A fitted model's guesses for materials that may not exist.

Q: What does ML-r2SCAN+rVV10 give for K10Zn2S2I4O9 (#11)?
A: The vibrational free energy (50 K) is 42.6 meV/atom.